ML-r²SCAN+rVV10 with HSE06 band edges predicts that P42/nmc ZrO2(101) on I4/mmm Bi2O2Se(103) has a ΔEv (ZrO2 relative to Bi2O2Se) of -2.4 eV.

ML-r²SCAN+rVV10 with HSE06 band edges predicts that a delafossite CuCrO2(1-102)/rhombohedral ZnPtF6(01-12) heterostructure has a ΔEv (CuCrO2 relative to ZnPtF6) of 2.1 eV.

ML-r²SCAN+rVV10 with HSE06 band edges predicts that I41/amd TiO2(112) on F-43m InP(100), fit 2 has a ΔEv (TiO2 relative to InP) of -2.8 eV.

ML-r²SCAN+rVV10 with HSE06 band edges predicts that Pnma Rb2ZnCl4(011) on Cmc21 Al4CO4(010) has a ΔEv (Rb2ZnCl4 relative to Al4CO4) of -0.7 eV.

ML-r²SCAN+rVV10 with HSE06 band edges predicts that R-3c LaAlO3(0001) on F-43m GaSb(110) has a ΔEv (LaAlO3 relative to GaSb) of -3.9 eV.

ML-r²SCAN+rVV10 with HSE06 band edges predicts that R-3m CdCN2(01-12) on R3m InGaZnO4(11-20) has a ΔEv (CdCN2 relative to InGaZnO4) of 1.1 eV.

ML-r²SCAN+rVV10 with HSE06 band edges gives an orthorhombic SiS2(110)/monoclinic As2Te3(001) heterostructure a ΔEv (SiS2 relative to As2Te3) of -2.1 eV.

ML-r²SCAN+rVV10 with HSE06 band edges predicts that a trigonal Li2ZrF6(10-10)/cubic BaSnO3(100) heterostructure has a ΔEv (Li2ZrF6 relative to BaSnO3) of -3.9 eV.

ML-r²SCAN+rVV10 with HSE06 band edges gives a tetragonal Dy2O2Te(101)/mullite-type Bi2Al4O9(100) heterostructure, lattice match 2 (remark: 4f levels left out) a ΔEv (Dy2O2Te relative to Bi2Al4O9) of 2.3 eV.

ML-r²SCAN+rVV10 with HSE06 band edges gives P42/mnm SnO2(101) on I-42d CuGaSe2(101) a ΔEv (SnO2 relative to CuGaSe2) of -2.5 eV.

ML-r²SCAN+rVV10 with HSE06 band edges predicts that a C-type Dy2O3(110)/AgYTe2(103) [I-42d] heterostructure (remark: 4f levels left out) has a ΔEv (Dy2O3 relative to AgYTe2) of -2.4 eV.

ML-r²SCAN+rVV10 with HSE06 band edges predicts that P-43m Cu3TaS4(100) on R-3m NaYS2(0001) has a ΔEv (Cu3TaS4 relative to NaYS2) of -0.1 eV.

ML-r²SCAN+rVV10 with HSE06 band edges predicts that a tetragonal PbTiO3(210)/hexagonal MoTe2(0001) heterostructure, lattice match 2 has a ΔEv (PbTiO3 relative to MoTe2) of -0.5 eV.

ML-r²SCAN+rVV10 with HSE06 band edges gives an orthorhombic CaTiO3(100)/zinc-blende BeTe(100) heterostructure a ΔEv (CaTiO3 relative to BeTe) of -3.5 eV.

ML-r²SCAN+rVV10 with HSE06 band edges predicts that Fm-3m SnTe(110) on P4/nmm LaSF(001) has a ΔEv (SnTe relative to LaSF) of 2.5 eV.

ML-r²SCAN+rVV10 with HSE06 band edges gives a cubic CdF2(111)/CaFe2O4-type SrY2O4(001) heterostructure a ΔEv (CdF2 relative to SrY2O4) of -2.6 eV.

ML-r²SCAN+rVV10 with HSE06 band edges gives Fm-3m RbCl(100) on F-43m AlAs(111)A a ΔEv (RbCl relative to AlAs) of -3.9 eV.

ML-r²SCAN+rVV10 with HSE06 band edges predicts that a rhombohedral Sb2Te3(0001)/rhombohedral ScCl3(0001) heterostructure has a ΔEv (Sb2Te3 relative to ScCl3) of 4.2 eV.

ML-r²SCAN+rVV10 with HSE06 band edges predicts that a monoclinic XeF4(10-2)/cubic Ge(100) heterostructure, lattice match 2 has a ΔEv (XeF4 relative to Ge) of -2.8 eV.

ML-r²SCAN+rVV10 with HSE06 band edges predicts that P-1 HfZrO4(001) [baddeleyite (001)] on I4mm BaSrTi2O6(100) [perovskite (110)] has a ΔEv (HfZrO4 relative to BaSrTi2O6) of -0.3 eV.

ML-r²SCAN+rVV10 with HSE06 band edges gives Cmce Bi2TeO6(010) on I-4 ZnIn2Te4(001), fit 2 a ΔEv (Bi2TeO6 relative to ZnIn2Te4) of -2.0 eV.

ML-r²SCAN+rVV10 with HSE06 band edges predicts that a hexagonal Nd2O3(0001)/trigonal BaMg2As2(0001) heterostructure (remark: 4f levels left out) has a ΔEv (Nd2O3 relative to BaMg2As2) of -2.7 eV.

ML-r²SCAN+rVV10 with HSE06 band edges gives a β-ZrMo2O8(20-1)/rhombohedral Al4C3(0001) heterostructure a ΔEv (ZrMo2O8 relative to Al4C3) of -3.4 eV.

ML-r²SCAN+rVV10 with HSE06 band edges gives an orthorhombic BaPdS2(010)/orthorhombic Cs2P3(001) heterostructure a ΔEv (BaPdS2 relative to Cs2P3) of -0.9 eV.